All values below are estimates from a machine-learned model of what the named method would give, not calculations or measurements. Some random noise has been added.

As for substitutional C on the Te site immediately neighbouring a single La atom replacing Te in monolayer MoTe2, the pair binding energy (neutral charge states, negative if unbound) with ML-hybrid DFT (HSE06) comes out at about 0.95 eV.
The ML-hybrid DFT (HSE06) data give the pair binding energy (neutral charge states, negative if unbound) for substitutional Si on the Mo site as a nearest neighbour of a single Be atom replacing Te in monolayer MoTe2 as about 1.6 eV.
The short answer is that the ML-hybrid DFT (HSE06) complex binding energy (neutral defects, positive means attraction) for S on O's site next to interstitial Na in alpha-SnO (P4/nmm) is 0.3 eV.
For reference, the ML-hybrid DFT (HSE06) complex binding energy (neutral pair from neutral constituents, isolated defects minus complex) for a Li–Mn defect pair (Li_{Si}–Mn_{i}) in 3C-SiC is about 3.81 eV.
Within ML-hybrid DFT (HSE06), the E_bind (> 0 is attractive) for neutral pair from neutral constituents for the cobalt-lithium pair (Co_i–Li_i) in zinc-blende gallium antimonide (F-43m) comes to 0.9 eV.
Entry for Mo in an interstitial position adjacent to a Be monovacancy in wurtzite beryllia (P63mc, no. 186): ML-hybrid DFT (HSE06) binding energy of the complex (isolated defects minus complex) for neutral pair from neutral constituents = 12.75 eV.
For the H–vacancy complex (H_O–V_La) in rhombohedral perovskite LAO, the binding energy (positive if they attract) (between neutral defects) at the ML-hybrid DFT (HSE06) level of theory is 1.4 eV.
ML-hybrid DFT (HSE06) | a Hf–Ag defect pair (Hf_{i}–Ag_{i}) in B3 AlAs | binding energy (positive if they attract) (between neutral defects) | 0.4 eV
Result for a manganese–sodium defect pair (Mnᵢ–Naᵢ) in monoclinic zirconia (P2₁/c), ML-hybrid DFT (HSE06) level, Eb (neutral pair from neutral constituents, positive = bound): about 0.8 eV.
For the binding energy (positive if they attract) (between neutral defects) of an iron–chromium defect pair (Fe_i–Cr_i) in wurtzite beryllium oxide, ML-hybrid DFT (HSE06) yields 0.2 eV.
In this work, the binding energy (positive if they attract) (between neutral defects) for the vacancy-lithium pair (V_Si–Li_N) in sinoite (Si2N2O) at the ML-hybrid DFT (HSE06) level is 6.1 eV.
The predicted binding energy (separated minus paired, all defects neutral) for the Pt-on-Mo substitution immediately neighbouring Zr substituting for Mo in monolayer MoS2, using ML-hybrid DFT (HSE06), is about 1.2 eV.
The short answer is that the ML-hybrid DFT (HSE06) Eb (positive if bound) for neutral pair from neutral constituents for W on Zn's site next to interstitial Cl in zinc-blende ZnS (F-43m) is 4.15 eV.
With the ML-hybrid DFT (HSE06) functional, the complex binding energy (isolated defects minus complex) for neutral pair from neutral constituents for a pair made of antimony on the oxygen site and zinc on the silicon site (SbO–ZnSi) in quartz (SiO2) (P3221) works out to 5.5 eV.
Our ML-hybrid DFT (HSE06) estimate of the E_b (> 0 is attractive) for neutral pair from neutral constituents for the H_i–Mn_Cu complex in cubic cuprous oxide (Cu2O) (Pn-3m) is 1.90 eV.
The binding energy of the complex (neutral defects, positive means attraction) that ML-hybrid DFT (HSE06) assigns to the (Sn_Si + H_C) complex in 3C-silicon carbide is 1.8 eV.
